ML-PBE0 predicts that RbScTi2O6 (Pmc21) (remark: without LO-TO splitting) has a highest zone-center phonon frequency of 844 cm⁻¹. ML-r²SCAN+rVV10 predicts that MgY4CaSe4S4 (R3m) (remark: without LO-TO splitting) has a highest zone-center phonon frequency of 322 cm⁻¹. ML-r2SCAN meta-GGA gives SrGdTiVO6 (P21) (remark: without LO-TO splitting) a highest zone-center phonon frequency of 775 cm⁻¹. ML-r²SCAN+U predicts that WLaF6 (Pmm2) (remark: without LO-TO splitting) has a highest zone-center phonon frequency of 560 cm⁻¹.